Machine-learning estimates, not calculations

AlB2-type YSi2 (10-10) on CrSb (10-10)
functional: surrogate r²SCAN+rVV10
interface separation energy: 1.5 J/m^2

β-YF3-structured YF3 (001)–TiN (001) interface
functional: surrogate r²SCAN+rVV10
remark: this method failed a lab check: a work of adhesion's change between two substrates
work of interfacial separation per unit area: 1 J/m^2

Ti4O5 (001) on TaP (001)
functional: surrogate r²SCAN+rVV10
interface separation energy: 3 J/m^2

MgAu (100) on Na (111)
functional: surrogate r²SCAN+rVV10
interface separation energy: 1.6 J/m^2